# Neural-network predictions

With ML-r²SCAN+rVV10 with HSE06 band edges, we obtain for magnesium tungstate (−111) with a strontium(111) overlayer an n-type SBH of 0.42 eV.
With ML-r²SCAN+rVV10 with HSE06 band edges, we obtain for I4/mmm Dy2O2Te(101) on Cmcm La3TaO7(110) (remark: 4f levels left out) a valence band discontinuity ΔEv (positive if higher in Dy2O2Te) of 2.30 eV.
Calculations on the β-In0.5Al1.5O3/β-Ga1.25Al0.75O3 interface on β-Al0.5In0.5GaO3(001) with an ML model of a dielectric-dependent hybrid+SOC (remark: this method failed a lab check) yield a valence band discontinuity ΔEv (positive if higher in β-Al1.5In0.5O3) of -0.27 eV.
Calculations on Hf2Si on GaAs(001) with ML-r²SCAN with HSE06 band edges (remark: this method failed a lab check) yield an n-type SBH of 0.54 eV.
With ML-DFT-HSE06, we obtain for O6SiSr2Ti (P4mm) a static relative permittivity of 29.4.
Calculations on an O substitutional on F (OF) in AuF7SnSr (Pmmm) with ML-DFT-HSE06 (remark: further charges may be stable) yield an ε(0/-1) − Ev of 1.49 eV.
With an ML model of an optimally tuned hybrid with spin-orbit coupling, we obtain for BaK2O4Os (I-4m2) an estimated bandgap of 2.71 eV.
Calculations on the (110) surface of Ga2TeS4 (I4/m) with ML-DFT-r2SCAN yield a surface formation energy of 0.31 J/m².
Calculations on amorphous 54ZrO2·46SiO2 with ML-r²SCAN+rVV10 (remark: a learned potential made the glass) yield a formation energy per atom of -3.30 eV atom⁻¹.
Calculations on the (001) surface of Ti8C4N3 (C2/m) with ML-DFT-r2SCAN yield a surface formation energy of 2.17 J/m².
Calculations on NbPd3/AlGaSb2(110) with ML-r²SCAN with HSE06 band edges (remark: this method failed a lab check) yield an n-type SBH of 0.45 eV.
With ML-r²SCAN+rVV10, we obtain for La2LiSe3 (P-3m1) a formation energy per atom of -2.05 eV atom⁻¹.
Calculations on Gd7Hf8O26 (P1) with ML-r²SCAN+U yield a me* of 11.1 m0.
With ML-DFT-r2SCAN, we obtain for La2GaBO6 (P21/c) a hole effective mass of 2.24 m0.
Calculations on the (010) surface of BeMg2Si3P6 (Pna21) with ML-DFT-r2SCAN yield an IP of 5.55 eV.
With ML-r²SCAN+rVV10 with HSE06 band edges, we obtain for interstitial H in Mo2O7 (P21/c) (in the growth that favours it most) (remark: further charges may be stable) a formation energy ΔEf with the Fermi level at the center of the bandgap of -0.40 eV.
Calculations on dimolybdenum boride/InGaAs2(110) with ML-r²SCAN with HSE06 band edges (remark: this method failed a lab check) yield an n-type SBH of -0.19 eV.
Calculations on CuSbSi (I4/mmm) with ML-DFT-r2SCAN yield a bare plasma frequency ωpl of 5.91 eV.
With ML-HSE06+SOC, we obtain for the In0.25Al0.125Ga0.625As0.8125P0.1875/Ga0.125In0.875P interface on Ge(110) (remark: this method failed a lab check) a conduction band discontinuity ΔEc (positive if higher in In0.875Ga0.125P) of -0.12 eV.
With ML-DFT-HSE06, we obtain for Li3AgHf2O6 (C2/m) an estimated bandgap of 4.42 eV.
With ML-r²SCAN+rVV10, we obtain for Ba7La5P9 (Imma) a formation energy per atom of -1.42 eV atom⁻¹.
With ML-DFT-r2SCAN, we obtain for YCo9Sn8Pt3Rh3 (P-1) a formation energy per atom of -0.21 eV atom⁻¹.
With ML-r²SCAN with HSE06 band edges, we obtain for Zn vacancy in Zn2PbO4 (P4122) (in the growth that favours it most) (remark: further charges may be stable) a formation energy ΔEf with the Fermi level at the center of the bandgap of 3.61 eV.
Calculations on CoGaMo (F-43m) with ML-DFT-r2SCAN yield a shear modulus of 97 GPa.